Throughout this document, values are a machine-learned model's estimates of what the named functional would produce, not calculations or measurements. Some random noise has been added.

The relaxed separation work (lower of the values for leaving the impurity on the film or on the substrate) that ML-predicted r²SCAN+rVV10 assigns to an overlayer of TiAl(101) on rock salt-type CaO(001) with an amount of carbon equivalent to 2/3 ML at the buried interface (remark: this method failed a lab check: a work of adhesion's change between two substrates) is 1.57 J m⁻².
If ML-predicted r²SCAN+rVV10 is used for an interface holding aluminum at 0.15 monolayer coverage between Cu(001) and Ta-ended aluminium diboride-type TaB2(0001) (remark: this method has passed no lab check, and failed one on pairs that react), the resulting work of separation after relaxation is 4.3 J m⁻².
Next is an interface holding 6.7e14 atoms/cm² of silicon between TiN(001) and rock salt-type MgO(110) (remark: this method failed a lab check: a work of adhesion's change between two substrates), where ML-predicted r²SCAN+rVV10 puts the relaxed work of separation at about 1.24 J m⁻².
ML-predicted r2SCAN predicts the relaxed work of adhesion for Rh(111) on CuAl2-type Ni2B(101) with a sheet density of 7.1e14 hydrogen atoms per cm² trapped beneath the film (remark: not checked against measurements) to be 3.19 J m⁻².
